Surrogate-model predictions

We ran ML-estimated hybrid DFT (HSE06) on Ti on Zn's site next to interstitial Cu in wurtzite ZnO (P63mc) and found that its pair binding energy for n-type limit, EF = Ec (positive means attraction) is -0.13 eV.
When As on In's site next to Fe on In's site in zinc-blende InP (F-43m) is calculated with surrogate hybrid DFT (HSE06), the pair binding energy for As_In^0 + Fe_In^- → (As_In–Fe_In)^- (positive means attraction) is 0.07 eV.
We ran ML-hybrid DFT (HSE06) on the Mg–Zn complex (Mg_Sc–Zn_Sc) in cubic scandia (remark: shallow levels aren't counted) and found that its (0/+) defect level above the top of the valence band is 0.73 eV.
We ran ML-predicted hybrid DFT (HSE06) on the F–N complex (F_Te–N_i) in zincblende zinc telluride and found that its pair binding energy for neutral defects (positive means attraction) is 2.68 eV.